| formula | symmetry | functional | remark | highest zone-center phonon frequency [cm⁻¹] |
|---|---|---|---|---|
| CuF2·2H2O | C2/m | ML-r2SCAN+U+rVV10 | without LO-TO splitting | 3629 |